Estimates from a network trained on simulations for possibly hypothetical materials.

Compound  Space group  Theory  Debye temperature [K]
BaCu3Zn2  Cmcm, orthorhombic  ML-r²SCAN  241
CaGa2Hg4  I4/mmm  ML-r²SCAN  122
BaSnP2O7  P21/c, monoclinic  ML-r²SCAN  312
Au3IrSn  Pmmn, orthorhombic  ML-r²SCAN  169
Ta2RuMn  P4/mmm, tetragonal  ML-r²SCAN  380
AgTe2S4  P-1, triclinic  ML-r²SCAN+rVV10  179
Ba8Pb2Cl7F13  P1, triclinic  ML-r²SCAN+rVV10  236
Cs3PS4  Pnma  ML-r²SCAN+rVV10  159